Estimates from a network trained on simulations for possibly hypothetical materials

formula  space group  functional  direct absorption onset at α = 10 μm⁻¹ [eV]
LiErW2O8  P-3m1  ML-r2SCAN shifted to the HSE06 gap  6.35
B11H11Br2SbO5  P-1  ML-r2SCAN+rVV10 shifted to the HSE06 gap  4.35
MnK3S2  R-3c  ML-r2SCAN+rVV10 shifted to the HSE06 gap  3.32
TiMgSi3O9  P-6c2  ML-r2SCAN shifted to the HSE06 gap  5.20
MnNaRb2F5  Cmc21  ML-r2SCAN+rVV10 shifted to the HSE06 gap  8.15
AlTaSr2N4  Cmc21  ML-r2SCAN shifted to the HSE06 gap  4.23
CoNiRbF6  Imma  ML-r2SCAN+U shifted to the HSE06 gap  3.21
Be3Ag3HgMoF13  P-1  ML-r2SCAN+U shifted to the HSE06 gap  3.39
K2ZrSe2Te  C2/c  ML-r2SCAN+rVV10 shifted to the HSE06 gap  2.29
C20H19BiO4S  P1  ML-r2SCAN+rVV10 shifted to the HSE06 gap  4.12
C9H10Y2O5  P-1  ML-r2SCAN+rVV10 shifted to the HSE06 gap  4.99
RhAgS2  P63/mmc  ML-r2SCAN shifted to the HSE06 gap  2.31
H9C15N2Cl2F3  P-1  ML-r2SCAN+rVV10 shifted to the HSE06 gap  3.96
Fr5MgSbH6  I4mm  ML-r2SCAN+rVV10 shifted to the HSE06 gap  2.62
ordered K1.2Rb0.8SiHgO4  C2/c  ML-r2SCAN+rVV10 shifted to the HSE06 gap  4.73
Sc2K6SiTe6H4  P1  ML-r2SCAN+rVV10 shifted to the HSE06 gap  2.97